A fitted model's guesses for possibly hypothetical materials (not first-principles results).

According to ML-r2SCAN and r2SCAN+rVV10, BeZn₂Cd₂SeS₄ (space group I4̄m2, no. 119) has a static dielectric constant κ of 8.8. According to ML-DFT (r2SCAN), SrTm₂P₃RuO₁₃ (space group Cm, no. 8) has a static dielectric constant κ of 10.2. At the ML-DFT (r2SCAN) level, GaSb₃(VO₄)₆ (space group P222₁, no. 17) shows a static dielectric constant κ of 9.2. According to ML-r2SCAN and r2SCAN+rVV10, copper tungsten selenide (Cu₂WSe₄) (space group P4̄2m, no. 111) has a static dielectric constant κ of 7.0. At the ML-r2SCAN+U and HSE06 level, Ce3Pu2TlS6O24 (space group Pmm2) shows a static dielectric constant κ of 12.0. According to ML-DFT (r2SCAN), scandium aluminum nickel oxide (Sc₂Al₄Ni₃O₁₂) (space group P1̄, no. 2) has a static dielectric constant κ of 12.1. At the ML-DFT (r2SCAN) level, ZrAs2O7 (space group P-1) shows a static dielectric constant κ of 8.6. At the ML-r2SCAN and r2SCAN+rVV10 level, scandium indium selenide (Sc₃InSe₆) (space group I4₁/amd, no. 141) shows a static dielectric constant κ of 16.4. At the ML-r2SCAN+U and HSE06 level, perovskite RbCoF₃ shows a static dielectric constant κ of 6.33. At the ML-r2SCAN+rVV10 level, tungsten molybdenum telluride (W₈Mo₅Te₂₆) (space group I4₁22, no. 98) shows a static dielectric constant κ of 16.2. According to ML-DFT (r2SCAN), potassium cerium oxide (KCeO₂) (space group P1, no. 1) has a static dielectric constant κ of 15.2. At the ML-DFT (r2SCAN) level, Lu₂Al₂Bi₂ClO₈F (space group Pm, no. 6) shows a static dielectric constant κ of 19.8. According to ML-r2SCAN+U, MgFe₃O(PO₄)₃ (space group P2₁/m, no. 11) has a static dielectric constant κ of 10.2. At the ML-DFT (r2SCAN) level, strontium zinc oxide (SrZnO₂) (space group Pna2₁, no. 33) shows a static dielectric constant κ of 9.7. According to ML-DFT (r2SCAN), Si₂BAsO₈ (space group P4̄, no. 81) has a static dielectric constant κ of 4.69. At the ML-r2SCAN+U+rVV10 and HSE06 level, CaAu2GeS4 (space group I222) shows a static dielectric constant κ of 12.9. According to ML-hybrid DFT (HSE06), bismuth scandium oxide (BiSc₃O₆) (space group P2₁2₁2₁, no. 19) has a static dielectric constant κ of 28.2. According to ML-DFT (r2SCAN), bismuth gallium sulfide (BiGa₂S₄) (space group P4₂nm, no. 102) has a static dielectric constant κ of 13.7. At the ML-PBEsol+U level, CaLaTiWO6 (space group Pc) shows a static dielectric constant κ of 31.3. According to ML-DFT (r2SCAN), CeY₃Si₂S₁₄ (space group P2₁/m, no. 11) has a static dielectric constant κ of 11.3. At the ML-r2SCAN+U, with HSE06's ε∞ level, magnesium palladium iron oxide (Mg₃PdFe₈O₁₆) (space group P4̄m2, no. 115) shows a static dielectric constant κ of 14.5. According to ML-r2SCAN and r2SCAN+rVV10, GaOF (space group P4/nmm) has a static dielectric constant κ of 9.5. At the ML-r2SCAN and HSE06 level, ErPtF7 (space group P21/c) shows a static dielectric constant κ of 5.86. At the ML-r2SCAN+U and HSE06 level, NiGe2O5 (space group Cmcm) shows a static dielectric constant κ of 10.8.